crystal; method; remark; n-type barrier height [eV]
P2_12_12_1 Ag2GeO3(001) contacted by Fm-3m Co2FeAl(111); ML-r²SCAN+rVV10 with HSE06 band edges; this method failed a lab check; 0.0
Cmc2_1 Si2N2O(010) contacted by P-3m1 PdTe2(0001); ML-r²SCAN+rVV10 with HSE06 band edges; this method failed a lab check; 4.6
R-3m KLaTe2(10-14) contacted by Pnnm Zr2Se(010), coincidence cell 2; ML-r²SCAN+rVV10 with HSE06 band edges; this method failed a lab check; 0.3
Pmc2_1 ScAlN2(110) [wurtzite (10-10)] contacted by P-6m2 TaN(10-10); ML-r²SCAN+rVV10 with HSE06 band edges; this method failed a lab check; 2.3
R-3m Ba3V2O8(0001) contacted by Pm-3m ScAl3(100); ML-r²SCAN+rVV10 with HSE06 band edges; this method failed a lab check; 0.5
I4_1/amd In2S3(001) contacted by P6_3mc MoN(11-20), coincidence cell 2; ML-r²SCAN+rVV10 with HSE06 band edges; this method failed a lab check; 0.0
P6_3/mmc WSe2(0001) contacted by I4/mmm MoSi2(101); ML-r²SCAN+rVV10 with HSE06 band edges; this method failed a lab check; 0.9
P2_1/c TaON(100) contacted by P6_3/mmc Hf(10-11); ML-r²SCAN+rVV10 with HSE06 band edges; this method failed a lab check; 0.3
P312 SrGeTeO6(0001) contacted by Fm-3m Pt(111); ML-r²SCAN+rVV10 with HSE06 band edges; this method failed a lab check; 3.7
Fm-3m PbF2(111) contacted by I4/mcm Ta5Si3(101), coincidence cell 3; ML-r²SCAN+rVV10 with HSE06 band edges; this method failed a lab check; 1.8
P6_3/mmc SrAgP(10-12) contacted by Fm-3m Au(111); ML-r²SCAN+rVV10 with HSE06 band edges; this method failed a lab check; 0.9
Pnma BiF3(101) contacted by Fm-3m Co2FeAl(110); ML-r²SCAN+rVV10 with HSE06 band edges; this method failed a lab check; 1.7